Machine-learning estimates, not calculations

Calculations on Cl on O's site next to a vacancy of Sn in rutile SnO2 (space group P42/mnm) with ML-HSE06 (remark: shallow levels aren't counted) yield a transition level ε(+/0) measured from the VBM of 1.61 eV. With ML-predicted HSE06, we obtain for a zinc substitutional on silicon complexed with a zinc substitutional on silicon in alpha-quartz SiO2 (remark: shallow levels aren't counted) a transition level ε(2-/3-) measured from the VBM of 4.1 eV. With ML-predicted HSE06, we obtain for a lanthanum substitutional on tungsten complexed with a lithium interstitial in 2H-WSe2 (remark: shallow levels aren't counted) a transition level ε(+/0) measured from the VBM of 0.04 eV. With ML-HSE06, we obtain for a silicon substitutional on arsenic complexed with a fluorine interstitial in GaAs (remark: shallow levels aren't counted) a transition level ε(0/2-) measured from the VBM of 0.81 eV. With ML-HSE06, we obtain for a germanium substitutional on silicon complexed with an iodine substitutional on nitrogen in β-Si3N4 (remark: shallow levels aren't counted) a transition level ε(2+/0) measured from the VBM of 2.7 eV. Calculations on a lutetium substitutional on aluminum complexed with a zirconium substitutional on aluminum in α-Al2O3 (space group R-3c, #167) with ML-predicted HSE06 (remark: shallow levels aren't counted) yield a transition level ε(-/2-) measured from the VBM of 7.92 eV. With estimated HSE06, we obtain for a fluorine substitutional on oxygen complexed with a gallium substitutional on lanthanum in rhombohedral perovskite AlLaO3 (remark: shallow levels aren't counted) a transition level ε(2+/+) measured from the VBM of 0.12 eV. With estimated HSE06, we obtain for a carbon substitutional on titanium complexed with an yttrium substitutional on titanium in anatase (TiO2) (remark: shallow levels aren't counted) a transition level ε(+/0) measured from the VBM of 1.07 eV. Calculations on a silicon substitutional on hafnium complexed with a manganese interstitial in monoclinic HfO2 with ML-HSE06 (remark: shallow levels aren't counted) yield a transition level ε(2-/3-) measured from the VBM of 5.46 eV. Calculations on a cadmium substitutional on magnesium complexed with a rhenium substitutional on magnesium in MgO with surrogate HSE06 (remark: shallow levels aren't counted) yield a transition level ε(3+/2+) measured from the VBM of 2.09 eV. With ML-HSE06, we obtain for a carbon interstitial complexed with a lithium interstitial in GaN (remark: shallow levels aren't counted) a transition level ε(0/-) measured from the VBM of 3.12 eV. Calculations on Ca on Mo's site next to Ta on Mo's site in 2H-MoS2 (space group P63/mmc) with ML-HSE06 (remark: shallow levels aren't counted) yield a transition level ε(-/2-) measured from the VBM of 0.72 eV. With ML-HSE06, we obtain for a copper interstitial complexed with a native silicon interstitial in Si (remark: shallow levels aren't counted) a transition level ε(2+/+) measured from the VBM of 0.12 eV. With surrogate HSE06, we obtain for a potassium substitutional on zinc complexed with the zinc vacancy in ZnO (remark: shallow levels aren't counted) a transition level ε(-/2-) measured from the VBM of 1.52 eV. With surrogate HSE06, we obtain for a substitutional tin atom complexed with a manganese interstitial in Ge (remark: shallow levels aren't counted) a transition level ε(+/0) measured from the VBM of 0.64 eV. With estimated HSE06, we obtain for a titanium substitutional on zirconium complexed with a zinc substitutional on zirconium in monoclinic ZrO2 (space group P21/c, #14) (remark: shallow levels aren't counted) a transition level ε(0/2-) measured from the VBM of 1.23 eV. With estimated HSE06, we obtain for a carbon antisite on the silicon site complexed with a titanium substitutional on silicon in 4H-SiC (space group P63mc, #186) (remark: shallow levels aren't counted) a transition level ε(0/-) measured from the VBM of 2.83 eV. Calculations on an arsenic substitutional on gallium complexed with a molybdenum substitutional on gallium in monoclinic Ga2O3 with estimated HSE06 (remark: shallow levels aren't counted) yield a transition level ε(+/0) measured from the VBM of 3.2 eV. With estimated HSE06, we obtain for a magnesium substitutional on silicon complexed with a titanium substitutional on hafnium in HfSiO4 (space group I41/amd, #141) (remark: shallow levels aren't counted) a transition level ε(+/0) measured from the VBM of 0.66 eV. Calculations on a substitutional fluorine atom complexed with a substitutional germanium atom in C (space group Fd-3m, #227) with ML-predicted HSE06 (remark: shallow levels aren't counted) yield a transition level ε(+/0) measured from the VBM of 2.19 eV. With estimated HSE06, we obtain for a gallium substitutional on oxygen complexed with a tin substitutional on copper in cuprite (Cu2O) (remark: shallow levels aren't counted) a transition level ε(2+/0) measured from the VBM of 0.63 eV. Calculations on a carbon substitutional on oxygen complexed with the beryllium vacancy in alpha-BeO with ML-predicted HSE06 (remark: shallow levels aren't counted) yield a transition level ε(2+/+) measured from the VBM of 2.7 eV. With ML-HSE06, we obtain for Nb on W's site next to interstitial Cl in 2H-WS2 (space group P63/mmc) (remark: shallow levels aren't counted) a transition level ε(0/-) measured from the VBM of 1.38 eV. With estimated HSE06, we obtain for a beryllium substitutional on gallium complexed with a sodium substitutional on gallium in ZnGaInO4 (space group P2/m, #10) (ordered mixed crystal) (remark: shallow levels aren't counted) a transition level ε(-/2-) measured from the VBM of 1.42 eV.